These calculated values have been blurred a little, so none is exact

- monoclinic ZrO2, complex of a C_O substitution and Cl at an O site: approximate HSE06 (remark: a level of C_O–Cl_O may be missing) equilibrium binding energy at the conduction band's bottom 0 eV
- orthorhombic YF3, +2 state of Mg atom at an interstitial site: approximate r2SCAN migration barrier (along [0 1 0]) 2.31 eV
- 4H-SiC, Ti on the Si site paired with a H interstitial: approximate HSE06 binding energy (Fermi level at the conduction band's bottom) 0.69 eV
- monoclinic HfO2 in P21/c, substitutional Nb on the Hf site adjacent to substitutional La on the Hf site: approximate HSE06 (remark: the host may rearrange around La_Hf(+2)) binding energy at E_F = the host's own trapped hole's level 0.01 eV
- bixbyite Y2O3, vacancy-mediated S_O (V_O partner) [+2]: approximate r2SCAN kinetic barrier to long-range diffusion (in all three dimensions) 2.69 eV
- bixbyite Sc2O3, nearest-neighbor pair of fluorine on the oxygen site and a F_O substitution: approximate HSE06 E_B (neutral) 0.32 eV
- α-quartz SiO2 in P3221, single As atom replacing Si next to the C-on-O substitution: approximate HSE06 (remark: As_Si–C_O can rearrange into a lower defect) transition level above valence band (0/-1) 5.25 eV
- hafnon (HfSiO4), vacant O site directly beside one H atom in an interstitial position: approximate HSE06 binding energy of the complex formed via v_O(+2) + H_i(+1) → v_O–H_i(+3) 0.03 eV
- cubic BN, complex of Si substituting for B and the B monovacancy at nearest-neighbour separation: approximate HSE06 defect-pair binding energy for Si_B(+1) + v_B(0) → Si_B–v_B(+1) 0.26 eV
- silicon, Si atom at an interstitial site beside substitutional Bi on the Si sublattice: approximate HSE06 +1/0 level, VBM-referenced 1.14 eV
- β-Ga2O3, C_O-Ti_Ga complex: approximate HSE06 (remark: C_O–Ti_Ga(+6) has rearranged away from the named sites; C_O–Ti_Ga(+6) may not be converged; the host may rearrange around C_O–Ti_Ga(+5); C_O–Ti_Ga(+5) may not be converged; the host may rearrange around C_O–Ti_Ga(+6)) E(+6/+5) − E_VBM 1.08 eV
- hexagonal La2O3, complex of an extra O atom between lattice sites and an interstitial O atom at nearest-neighbour separation: approximate HSE06 transition level above valence band (0/-2) 1.89 eV